Machine-learning estimates, not calculations

the Zr$_2$Ni(101)/Nb(111) interface was studied in estimated r2SCAN+rVV10, where its work of separation equals 3.9 J m⁻².
P6/mmm ZrB2(0001) on Fm-3m Li2O(111) was studied in estimated r2SCAN+rVV10 (remark: this method failed a lab check: work of separation), where its work of separation equals 1.4 J m⁻².
Within estimated r2SCAN+rVV10, a film of Hf(0001) on CaO(110) (remark: this method failed a lab check: a work of adhesion's change between two substrates) is found to have a work of separation of 2.1 J m⁻².
the TiN(100)/Be(0001) interface was studied in estimated r2SCAN+rVV10, where its work of separation equals 1.6 J m⁻².
the VB$_2$(10$\bar{1}$1)/TiIr$_3$(110) interface was studied in estimated r2SCAN+rVV10, where its work of separation equals 4.5 J m⁻².
Fm-3m ScSb(100) on P213 PdGa(110) was studied in estimated r2SCAN+rVV10, where its work of separation equals 1.7 J m⁻².
the Yb(111)/VTc(111) interface was studied in estimated r2SCAN+rVV10, where its work of separation equals 2.8 J m⁻².
Pm-3m VIr3(111) on P21 Te2O5(001) was studied in estimated r2SCAN+rVV10 (remark: this method failed a lab check: work of separation), where its work of separation equals 2 J m⁻².